# Learned estimates of DFT results for real and hypothetical materials (not first-principles results)

With ML-DFT (r2SCAN), we obtain for the (101) surface of Ti4LaO [C2/m] a work function of 3.21 eV. Calculations on an Y2Te3(20-1) slab [C2/m] with ML-DFT (r2SCAN) yield an ionisation energy of 5.36 eV. Calculations on NbLi2KSi4O12 [C2] with ML-DFT (r2SCAN) yield a K0 of 71 GPa. With ML-r²SCAN+rVV10, we obtain for Ru(10-11) on top of HfTe2(0001) (remark: this method failed a lab check) a work of separation W_sep of 1.53 J/m². With ML-r²SCANh, we obtain for Pr2O3 [R-3c] an ε∞ of 3.95. With ML-r²SCAN+rVV10, we obtain for InHSeS [Pnnm] a formation energy per atom of -0.47 eV atom⁻¹. With ML-DFT (r2SCAN), we obtain for a neutral vacancy on the N sublattice in SrBa2C6O6N6 [R-3] (N-rich) a defect formation enthalpy ΔHf of 3.76 eV. Calculations on the Cu_Ge + Ge_Cu antisite pair in Cu2GeO3 [P2_12_12_1] (charge: 0) with ML-DFT (r2SCAN) yield an E_f (close antisite pair) of 2.39 eV.